Zn2TeS [P3], Te vacancy
functional: ML-DD-RSH-CAM
remark: further charges may be stable
transition level above valence band (+1/0): 1.33 eV

BaSiN2 [Cmce], Fe on Si's site
functional: ML-DFT-HSE06
remark: further charges may be stable
transition level above valence band (+1/0): 0.60 eV

C10H6I2 [Cc], I vacancy
functional: ML-DD-RSH-CAM
remark: further charges may be stable
transition level above valence band (+1/0): 1.74 eV

HfCO4 [P-1], Cl-for-O substitution
functional: ML-DFT-HSE06
remark: further charges may be stable
transition level above valence band (+1/0): 4.11 eV

double perovskite La2MgPtO6, Br-for-O substitution
functional: ML-DFT-HSE06
remark: further charges may be stable
transition level above valence band (+1/0): 2.34 eV

Sr2GaSbN4 [Pmn21], Sb vacancy
functional: ML-DFT-HSE06
remark: further charges may be stable
transition level above valence band (+1/0): 1.68 eV

BaNiO2 [Cmcm], Pr-for-Ba substitution
functional: ML-DD-RSH-CAM
remark: further charges may be stable; 4f levels left out
transition level above valence band (+1/0): 2.15 eV

Y2S3O12 [Pbcn], O self-interstitial
functional: ML-r2SCAN with HSE06 band edges
remark: further charges may be stable
transition level above valence band (+1/0): 1.51 eV

Sr6SnNb4O18 [R-3m], O vacancy
functional: ML-DFT-HSE06
remark: further charges may be stable
transition level above valence band (+1/0): 4.10 eV

Gd2WO6 [P212121], Zr-for-Gd substitution
functional: ML-DFT-HSE06
remark: further charges may be stable
transition level above valence band (+1/0): 3.96 eV

Cd4OS3 [Pmn21], H interstitial defect
functional: ML-DFT-HSE06
remark: further charges may be stable
transition level above valence band (+1/0): 1.77 eV

Ba3Sn2 [P43212], Sb-for-Sn substitution
functional: ML-r2SCAN with HSE06 band edges
remark: further charges may be stable
transition level above valence band (+1/0): 0.66 eV

FeSi4As4 [P1], Se-for-As substitution
functional: ML-r2SCAN with HSE06 band edges
remark: further charges may be stable
transition level above valence band (+1/0): 1.69 eV

AgCN [R3m], N vacancy
functional: ML-DFT-HSE06
remark: further charges may be stable
transition level above valence band (+1/0): 1.40 eV

spinel Y2MgSe4, Sm-for-Mg substitution
functional: ML-r2SCAN+rVV10 with HSE06 band edges
remark: further charges may be stable; 4f levels left out
transition level above valence band (+1/0): 2.16 eV

NaLiCuP [Pmn21], P self-interstitial
functional: ML-r2SCAN with HSE06 band edges
remark: further charges may be stable
transition level above valence band (+1/0): 0.17 eV

BaAsF7 [P21/m], Y-for-Ba substitution
functional: ML-r2SCAN with HSE06 band edges
remark: further charges may be stable
transition level above valence band (+1/0): 4.42 eV

V2Te2O9 [P21/c], Si-for-vanadium substitution
functional: ML-r2SCAN with HSE06 band edges
remark: further charges may be stable
transition level above valence band (+1/0): 0.94 eV

La2O3 [P-3m1], Mn on La's site
functional: ML-DFT-r2SCAN
remark: further charges may be stable
transition level above valence band (+1/0): 1.93 eV

Ga7AlO12 [P-1], Cr on Ga's site
functional: ML-DFT-HSE06
remark: further charges may be stable
transition level above valence band (+1/0): 2.53 eV

K2CdH4 [Ima2], Ge on Cd's site
functional: ML-DFT-HSE06
remark: further charges may be stable
transition level above valence band (+1/0): 2.20 eV

MgZnS2 [Pmc21], Co-for-Zn substitution
functional: ML-r2SCAN with HSE06 band edges
remark: further charges may be stable
transition level above valence band (+1/0): 0.44 eV

K2ZrSi3O9 [P63/m], Si antisite on the Zr site
functional: ML-r2SCAN with HSE06 band edges
remark: further charges may be stable
transition level above valence band (+1/0): 1.37 eV

Sr2CaMoO6 [P21/c], Mn-for-Mo substitution
functional: ML-DFT-HSE06
remark: further charges may be stable
transition level above valence band (+1/0): 0.58 eV